Machine-learning estimates, not calculations

crystal  theory  remark  result
ErMg(100) (Pm-3m)/Hf3Te2(001) (I4/mmm)  ML-r2SCAN+rVV10  -  work per unit area to separate the interface into two free surfaces 1.68 J/m2
F-43m NbRuSb(100) on P4/nmm BaZrN2(001)  ML-r2SCAN+rVV10  -  work per unit area to separate the interface into two free surfaces 1.76 J/m2
Pd(110) (Fm-3m)/BaCl2(001) (Pnma)  ML-r2SCAN+rVV10  this method failed a lab check: work of separation  work per unit area to separate the interface into two free surfaces 0.9 J/m2
Ru2Si(010) (Pnma)/NaN3(01-12) (R-3m)  ML-r2SCAN+rVV10  this method failed a lab check: work of separation  work per unit area to separate the interface into two free surfaces 0.76 J/m2
I4/mmm NbGa3(101) on R-3m NaLuS2(10-14)  ML-r2SCAN+rVV10  this method failed a lab check: work of separation  work per unit area to separate the interface into two free surfaces 0.88 J/m2
P63/mcm Zr5Si3(10-10) on Cmcm LaRh(010)  ML-r2SCAN+rVV10  -  work per unit area to separate the interface into two free surfaces 2.39 J/m2
LaZn(100) (Pm-3m)/NbGa3(112) (I4/mmm)  ML-r2SCAN+rVV10  -  work per unit area to separate the interface into two free surfaces 2.51 J/m2
NaBr(110) (Fm-3m)/BaTiO3(110) (P4mm)  ML-r2SCAN+rVV10  -  work per unit area to separate the interface into two free surfaces 0.88 J/m2
HfO2(110) (Fm-3m)/CsAu(110) (Pm-3m)  ML-r2SCAN+rVV10  -  work per unit area to separate the interface into two free surfaces 0.66 J/m2
TiRe(110) (Pm-3m)/Zr2Se(100) (Pnnm)  ML-r2SCAN+rVV10  -  work per unit area to separate the interface into two free surfaces 2.9 J/m2
Fm-3m Rb2PbCl6(111) on C2/m AlNbO4(001)  ML-r2SCAN+rVV10  -  work per unit area to separate the interface into two free surfaces 0.26 J/m2
Ce(111) bonded to TaB(111) (CrB structure)  ML-r2SCAN+rVV10  this method has passed no lab check, and failed one on pairs that react  reversible work per unit area to separate the interface into two free surfaces 3.6 J/m2
MoO2(100) (P4_2/mnm)/HoRh(110) (Pm-3m)  ML-r2SCAN+rVV10  -  work per unit area to separate the interface into two free surfaces 2.74 J/m2
GaSb(110) (F-43m)/LaYO3(100) (Pnma)  ML-r2SCAN+rVV10  -  work per unit area to separate the interface into two free surfaces 1.25 J/m2
TaIr3(100) (Pm-3m)/InTe(100) (Fm-3m)  ML-r2SCAN+rVV10  -  work per unit area to separate the interface into two free surfaces 2.56 J/m2
ZrRh3(100) (Pm-3m)/TiAl3(001) (I4/mmm)  ML-r2SCAN+rVV10  -  work per unit area to separate the interface into two free surfaces 6.31 J/m2
RbHoO2(10-14) (R-3m)/CaZnF4(112) (I4_1/a)  ML-r2SCAN+rVV10  -  work per unit area to separate the interface into two free surfaces 0.98 J/m2
NaYS2(0001) (R-3m)/Mg3Sb2(0001) (P-3m1)  ML-r2SCAN+rVV10  -  work per unit area to separate the interface into two free surfaces 0.82 J/m2
P4/nmm PrOCl(001) on P63mc BeO(11-20)  ML-r2SCAN+rVV10  -  work per unit area to separate the interface into two free surfaces 0.31 J/m2
Zn(0001) bonded to NbSi2(11−21) (C40 structure)  ML-r2SCAN+rVV10  this method has passed no lab check, and failed one on pairs that react  reversible work per unit area to separate the interface into two free surfaces 2.24 J/m2
Bi(0001) bonded to HfC(110) (rock salt structure)  ML-r2SCAN+rVV10  this method has passed no lab check, and failed one on pairs that react  reversible work per unit area to separate the interface into two free surfaces 1.79 J/m2
P-3m1 Ag2F(01-11) on Pnma Mg2SiO4(101)  ML-r2SCAN+rVV10  this method failed a lab check: work of separation  work per unit area to separate the interface into two free surfaces 1.45 J/m2
Co2MnGa(100) (Fm-3m)/PdCoO2(01-15) (R-3m)  ML-r2SCAN+rVV10  -  work per unit area to separate the interface into two free surfaces 3.86 J/m2
LaRh(111) (Cmcm)/HfGe2(010) (Cmcm)  ML-r2SCAN+rVV10  -  work per unit area to separate the interface into two free surfaces 2.63 J/m2
LaPb3(110) (Pm-3m)/Hf2Ge(211) (I4/mcm)  ML-r2SCAN+rVV10  -  work per unit area to separate the interface into two free surfaces 2.04 J/m2
Cmcm TlI(010) on P-3m1 CaMg2Bi2(0001)  ML-r2SCAN+rVV10  -  work per unit area to separate the interface into two free surfaces 0.39 J/m2
YIr2(111) (Fd-3m)/Hf5Si3(0001) (P6_3/mcm)  ML-r2SCAN+rVV10  -  work per unit area to separate the interface into two free surfaces 4.78 J/m2
Ce(001) on PtSi(210) (MnP structure)  ML-r2SCAN+rVV10  this method has passed no lab check, and failed one on pairs that react  reversible work per unit area to separate the interface into two free surfaces 3.33 J/m2
Cr2AlC(0001) (P6_3/mmc)/TiSi(110) (Pnma)  ML-r2SCAN+rVV10  -  work per unit area to separate the interface into two free surfaces 4.34 J/m2
Cr(110) (Im-3m)/YNbO4(22-1) (C2/c)  ML-r2SCAN+rVV10  this method failed a lab check: work of separation  work per unit area to separate the interface into two free surfaces 1.93 J/m2
HfB2(10-11) (P6/mmm)/ZrO2(110) (Fm-3m)  ML-r2SCAN+rVV10  this method failed a lab check: work of separation  work per unit area to separate the interface into two free surfaces 2.07 J/m2
VNi3(112) (I4/mmm)/CdSe(111)A (F-43m)  ML-r2SCAN+rVV10  this method failed a lab check: work of separation  work per unit area to separate the interface into two free surfaces 1.75 J/m2